Surrogate-model predictions

Crystal & Symmetry & System & Method & Remark & Transition level above valence band (+1/-1) [eV] \\
\hline
HfO₂ & No. 29 & calcium replacing hafnium complexed with potassium in an interstitial position & ML-HSE06 & shallow levels aren't counted & 1.03 \\